Compound  Method  Remark  Work of separation per unit area [J m⁻²]
hexagonal tungsten carbide (10$\bar{1}$1)/rhombohedral calcium carbonate (21$\bar{3}$4) junction  ML-r2SCAN+rVV10  this method failed a lab check  1.2
orthorhombic chrome carbide (001)/orthorhombic dicalcium germanide (100) junction  ML-r2SCAN+rVV10  this method failed a lab check  1.8
Fm-3m Ir(100) on P63/mmc CuS(0001)  ML-r2SCAN+rVV10  this method failed a lab check  3.0
I41/a CaWO4(001) on Pnma CaSnO3(010)  ML-r2SCAN+rVV10  this method failed a lab check  1.5
cubic sodium oxide (110)/cubic aluminum arsenide (100) junction  ML-r2SCAN+rVV10  this method failed a lab check  1.7
cubic ScPt$_3$(100)/rhombohedral cadmium cyanamide (01$\bar{1}$2) junction  ML-r2SCAN+rVV10  this method failed a lab check  1.4
I41/amd Sn(100) on C2/c Ta6S(001)  ML-r2SCAN+rVV10  this method failed a lab check  3.1
Pmmn CuTe(001) on I41/a BaWO4(112), fit 3  ML-r2SCAN+rVV10  this method failed a lab check  0.3
orthorhombic calcium manganite (010)/cubic platinum diarsenide (100) junction  ML-r2SCAN+rVV10  this method failed a lab check  2.0
I-42d MgGeP2(001) on I4/mmm Sr2TiO4(001)  ML-r2SCAN+rVV10  this method failed a lab check  1.1
tetragonal Ti$_5$Si$_4$(001)/cubic strontium oxide (100) junction  ML-r2SCAN+rVV10  this method failed a lab check  1.5
I4/mcm Ta5Ge3(101) on F-43m InAs(110)  ML-r2SCAN+rVV10  this method failed a lab check  2.1
Pnma NiSi(111) on Fm-3m Pd(100)  ML-r2SCAN+rVV10  this method failed a lab check  4.4
cubic YPd$_3$(110)/cubic thorium dioxide (110) junction  ML-r2SCAN+rVV10  this method failed a lab check  2.1
cubic NbIr$_3$(111)/tetragonal niobium tetratelluride (100) junction  ML-r2SCAN+rVV10  this method failed a lab check  1.9
cubic ScPt(110)/tetragonal CuBSe$_2$(101) junction, fit 2  ML-r2SCAN+rVV10  this method failed a lab check  1.8
orthorhombic Ba$_2$ZnAs$_2$(010)/rhombohedral bismuth telluride (0001) junction  ML-r2SCAN+rVV10  this method failed a lab check  0.5
monoclinic Cu$_2$SiS$_3$(010)/hexagonal cadmium selenide (10$\bar{1}$0) junction  ML-r2SCAN+rVV10  this method failed a lab check  0.4
cubic indium monotelluride (111)/tetragonal Pt$_3$Ge(211) junction  ML-r2SCAN+rVV10  this method failed a lab check  1.9
cubic bismuth iridate (100)/tetragonal copper gallium diselenide (101) junction  ML-r2SCAN+rVV10  this method failed a lab check  1.0
Pnnm CuS2(010) on P213 RuSi(100)  ML-r2SCAN+rVV10  this method failed a lab check  1.9
cubic argon(100)/rhombohedral molybdenum disulfide (0001) junction  ML-r2SCAN+rVV10  this method failed a lab check  0.1
R-3m HgIn(01-12) on Fd-3m C(100)  ML-r2SCAN+rVV10  this method failed a lab check  2.4
F-43m GaSb(100) on I-42m Cu2CdSnS4(001)  ML-r2SCAN+rVV10  this method failed a lab check  1.1